Estimates for ideal, clean interfaces

Calculations on SnS(100) [Pnma] covered by CdSnAs2(101) [I-42d] with surrogate r2SCAN+rVV10 yield an interfacial work of separation of 0.28 J m⁻².
With surrogate r2SCAN+rVV10, we obtain for ScN(100) [Fm-3m] covered by K2Te(110) [Fm-3m] an interfacial work of separation of 0.35 J m⁻².
Calculations on NiSi(111) [Pnma] covered by Ni(110) [Fm-3m] with surrogate r2SCAN+rVV10 yield an interfacial work of separation of 4.72 J m⁻².
Calculations on Fm-3m Pb(111) on Fm-3m TbN(100) with surrogate r2SCAN+rVV10 (remark: this method failed a lab check: work of separation) yield an interfacial work of separation of 0.85 J m⁻².
Calculations on a Cu3Au(111)/Ga2O3(11−20) (corundum type) stack with surrogate r2SCAN+rVV10 (remark: this method failed a lab check: a work of adhesion's change between two substrates) yield an interfacial work of separation of 1.17 J m⁻².
With surrogate r2SCAN+rVV10, we obtain for InBO3(10-14) [R-3c] covered by In(110) [I4/mmm] (remark: this method failed a lab check: work of separation) an interfacial work of separation of 0.62 J m⁻².
With surrogate r2SCAN+rVV10, we obtain for Fddd SrN6(011) on R-3m NaErS2(10-14) an interfacial work of separation of 0.39 J m⁻².
With surrogate r2SCAN+rVV10, we obtain for P63/mmc Ti2AlN(0001) on P21/c Sr2B2O5(100) (remark: this method failed a lab check: work of separation) an interfacial work of separation of 1.04 J m⁻².
Calculations on Pnma Ni2Si(100) on Pca21 ZrO2(100) with surrogate r2SCAN+rVV10 (remark: this method failed a lab check: work of separation) yield an interfacial work of separation of 1.74 J m⁻².
With surrogate r2SCAN+rVV10, we obtain for Pm-3n Nb3Sn(110) on P42/nmc HfO2(100) (remark: this method failed a lab check: work of separation) an interfacial work of separation of 2.45 J m⁻².
Calculations on P-4m2 AlGaAs2(100) [zincblende (110)] on P21/c LaTaO4(100) with surrogate r2SCAN+rVV10 yield an interfacial work of separation of 1.25 J m⁻².
With surrogate r2SCAN+rVV10, we obtain for BaAu2O4(110) [I4_1/a] covered by Al2O3(01-12) [R-3c] an interfacial work of separation of 1.35 J m⁻².